Estimated by a model fitted to DFT

zinc-blende SiGe in F-43m, complex formed by an antimony dopant on a germanium site and a fluorine interstitial, chemically ordered alloy by ML-HSE06 -> binding energy ((Sb_Ge–F_i)^0 from Sb_Ge^+ + F_i^-, positive = bound) 0.45 eV
α-Al2O3 in R-3c, N on O's site next to Sn on Al's site by estimated HSE06 -> binding energy ((N_O–Sn_Al)^2- from N_O^- + Sn_Al^-, positive = bound) -0.38 eV